Machine-learning estimates, not calculations

Q: What does ML-estimated HSE06 give for one Li atom in place of a host Ce atom and the F interstitial on neighbouring sites in ceria (CeO2) [Fm-3m]?
A: The energy lowering upon pairing, Li_Ce(-3) + F_i(-1) → Li_Ce–F_i(-4) is 0.26 eV.

Task: estimate the ML-estimated HSE06 result for the first-neighbour pair formed by substitutional Fe on the Ti site and B occupying one Ti site in rutile TiO2 [P42/mnm].
Answer: binding energy (positive if they attract) (B_Ti(+1) + Fe_Ti(+1) → B_Ti–Fe_Ti(+2)) 0.44 eV

Q: What does surrogate HSE06 give for substitutional sulfur on the oxygen sublattice paired with interstitial fluorine in polar orthorhombic HfO2 [Pca21]?
A: The binding energy (positive if they attract) (Fermi level at mid-gap) is 0.49 eV.

Q: What does ML-HSE06 give for As occupying one C site and the F interstitial on neighbouring sites in diamond?
A: The pair binding energy (As_C(+1) + F_i(-1) → As_C–F_i(0)) is 0.89 eV.

Task: estimate the ML-predicted HSE06 result for a complex of the Nb-on-Mo substitution and the Hf_Mo substitutional defect at nearest-neighbour separation in bulk 2H-MoS2.
Answer: energy released by the reaction Hf_Mo(-1) + Nb_Mo(-1) → Hf_Mo–Nb_Mo(-2) -0.45 eV

Task: estimate the estimated HSE06 result for Cd on the Ga site beside Al substituting for Ga in crystalline InGaZnO4, with Ga and Zn ordered in rows.
Answer: binding energy (attraction positive) for Al_Ga(0) + Cd_Ga(-1) → Al_Ga–Cd_Ga(-1) 0.07 eV

Q: What does ML-predicted HSE06 give for an In atom occupying a C site next to interstitial Co in β-SiC?
A: The neutral binding energy is 1.75 eV.

Task: estimate the ML-predicted HSE06 result for the P_Zr-Y_Zr complex in monoclinic ZrO2.
Answer: binding energy of the pair in charge state +1 0.76 eV